# Learned estimates of DFT results for possibly hypothetical materials (not calculations)

When Y2NiSiO6 (space group I41/acd) is calculated with ML-r²SCAN+U, the energy by which FM order is favored over the best competing order is -3 meV per magnetic atom.
When TiMn₇Ca₇SrO₂₄ (space group R3m) is calculated with ML-r²SCAN+U, the energy by which FM order is favored over the best competing order is -38 meV per magnetic atom.